Values estimated by a neural network for materials that may not exist (not first-principles results):

amorphous As27Se53Zr20 was studied in ML-r²SCAN with HSE06's shift (remark: a learned potential made the glass; this method failed a lab check), where its predicted Tauc bandgap E_g equals 1.53 eV. Within ML-r²SCAN with HSE06's shift, amorphous Ta64Ni25Al11 oxide (remark: a learned potential made the glass; this method failed a lab check) is found to have a predicted Tauc bandgap E_g of 4.64 eV. Within ML-r²SCAN with HSE06's shift, amorphous Si0.77K0.13Al0.1O1.755 (remark: a learned potential made the glass; this method failed a lab check) is found to have a predicted Tauc bandgap E_g of 6.95 eV. amorphous Te0.63Mg0.37O1.63 was studied in ML-r²SCAN with HSE06's shift (remark: a learned potential made the glass; this method failed a lab check), where its predicted Tauc bandgap E_g equals 3.82 eV. amorphous Ta0.49Te0.47Ti0.04O2.245 was studied in ML-r²SCAN with HSE06's shift (remark: a learned potential made the glass; this method failed a lab check), where its predicted Tauc bandgap E_g equals 3.93 eV. Within ML-r²SCAN with HSE06's shift, amorphous Pb0.72Si0.28O1.28 (remark: a learned potential made the glass; this method failed a lab check) is found to have a predicted Tauc bandgap E_g of 3.25 eV. amorphous Zr0.66Si0.34OxNy (N/(N+O) = 0.21) was studied in ML-r²SCAN with HSE06's shift (remark: a learned potential made the glass; this method failed a lab check), where its predicted Tauc bandgap E_g equals 3.96 eV. amorphous Si69Ta31 oxynitride with 42% N was studied in ML-r²SCAN with HSE06's shift (remark: a learned potential made the glass; this method failed a lab check), where its predicted Tauc bandgap E_g equals 3.65 eV. amorphous Se35Te13Ti52 was studied in ML-r²SCAN with HSE06's shift (remark: a learned potential made the glass; this method failed a lab check), where its predicted Tauc bandgap E_g equals 2.20 eV. Within ML-r²SCAN with HSE06's shift, amorphous Si0.58B0.42OxNy (N/(N+O) = 0.59) (remark: a learned potential made the glass; this method failed a lab check) is found to have a predicted Tauc bandgap E_g of 4.79 eV. Within ML-r²SCAN with HSE06's shift, amorphous Bi0.95Al0.05O1.5 (remark: a learned potential made the glass; this method failed a lab check) is found to have a predicted Tauc bandgap E_g of 2.99 eV. amorphous Al45Zr32Hf23 oxide was studied in ML-r²SCAN with HSE06's shift (remark: a learned potential made the glass; this method failed a lab check), where its predicted Tauc bandgap E_g equals 5.43 eV. amorphous Ge0.67Hf0.33O2 was studied in ML-r²SCAN with HSE06's shift (remark: a learned potential made the glass; this method failed a lab check), where its predicted Tauc bandgap E_g equals 4.91 eV. amorphous Se77Sn23 was studied in ML-r²SCAN with HSE06's shift (remark: a learned potential made the glass; this method failed a lab check), where its predicted Tauc bandgap E_g equals 1.23 eV. Within ML-r²SCAN with HSE06's shift, amorphous Nb0.66La0.34O2.16 (remark: a learned potential made the glass; this method failed a lab check) is found to have a predicted Tauc bandgap E_g of 4.46 eV. amorphous Ge6Sb35Se59 was studied in ML-r²SCAN with HSE06's shift (remark: a learned potential made the glass; this method failed a lab check), where its predicted Tauc bandgap E_g equals 1.38 eV. Within ML-r²SCAN with HSE06's shift, amorphous Ti0.5Hf0.34La0.11Si0.05O1.945 (remark: a learned potential made the glass; this method failed a lab check) is found to have a predicted Tauc bandgap E_g of 4.27 eV. Within ML-r²SCAN with HSE06's shift, amorphous La0.57Al0.23Ta0.16Hf0.04O1.68 (remark: a learned potential made the glass; this method failed a lab check) is found to have a predicted Tauc bandgap E_g of 5.26 eV. Within ML-r²SCAN with HSE06's shift, amorphous Hf0.71Al0.19La0.1OxNy (N/(N+O) = 0.26) (remark: a learned potential made the glass; this method failed a lab check) is found to have a predicted Tauc bandgap E_g of 3.88 eV. Within ML-r²SCAN with HSE06's shift, amorphous Si0.97Zr0.03O2 (remark: a learned potential made the glass; this method failed a lab check) is found to have a predicted Tauc bandgap E_g of 6.72 eV. amorphous Al0.67Ba0.25Ca0.08OxNy (N/(N+O) = 0.45) was studied in ML-r²SCAN with HSE06's shift (remark: a learned potential made the glass; this method failed a lab check), where its predicted Tauc bandgap E_g equals 3.51 eV. Within ML-r²SCAN with HSE06's shift, amorphous Si0.67Nb0.33O2.165 (remark: a learned potential made the glass; this method failed a lab check) is found to have a predicted Tauc bandgap E_g of 4.79 eV. amorphous B11Ga15Nb74 was studied in ML-r²SCAN with HSE06's shift (remark: a learned potential made the glass; this method failed a lab check), where its predicted Tauc bandgap E_g equals 2.82 eV. amorphous Ta0.46Zr0.29Pb0.25O1.98 was studied in ML-r²SCAN with HSE06's shift (remark: a learned potential made the glass; this method failed a lab check), where its predicted Tauc bandgap E_g equals 4.25 eV. amorphous Sr0.51Si0.49OxNy (N/(N+O) = 0.14) was studied in ML-r²SCAN with HSE06's shift (remark: a learned potential made the glass; this method failed a lab check), where its predicted Tauc bandgap E_g equals 4.97 eV. amorphous Al0.69La0.2Ti0.11O1.555 was studied in ML-r²SCAN with HSE06's shift (remark: a learned potential made the glass; this method failed a lab check), where its predicted Tauc bandgap E_g equals 4.61 eV. amorphous Se69Bi21La10 oxide was studied in ML-r²SCAN with HSE06's shift (remark: a learned potential made the glass; this method failed a lab check), where its predicted Tauc bandgap E_g equals 4.37 eV. amorphous Ca0.52Y0.41Ga0.07O1.24 was studied in ML-r²SCAN with HSE06's shift (remark: a learned potential made the glass; this method failed a lab check), where its predicted Tauc bandgap E_g equals 4.66 eV. amorphous Si37Fe36Ti27 oxide was studied in ML-r²SCAN with HSE06's shift (remark: a learned potential made the glass; this method failed a lab check), where its predicted Tauc bandgap E_g equals 4.32 eV. amorphous NbOxNy (N/(N+O) = 0.44) was studied in ML-r²SCAN with HSE06's shift (remark: a learned potential made the glass; this method failed a lab check), where its predicted Tauc bandgap E_g equals 2.93 eV. Within ML-r²SCAN with HSE06's shift, amorphous Sc0.36Si0.33Ta0.31O1.975 (remark: a learned potential made the glass; this method failed a lab check) is found to have a predicted Tauc bandgap E_g of 5.20 eV. Within ML-r²SCAN with HSE06's shift, amorphous Bi54Co46 oxide (remark: a learned potential made the glass; this method failed a lab check) is found to have a predicted Tauc bandgap E_g of 3.29 eV.